{"compound": "ZnTeS2 (012)", "space_group": "P21/c", "method": "ML-r2SCAN+rVV10", "specific surface energy [J m⁻²]": 0.33}
{"compound": "Sb7Ta3O18", "space_group": "P1", "system": "Mg-for-Sb substitution, in the growth environment that most promotes this defect", "method": "ML-r2SCAN with HSE06 band edges", "remark": "further charges may be stable", "defect formation energy at mid-gap [eV]": 0.99}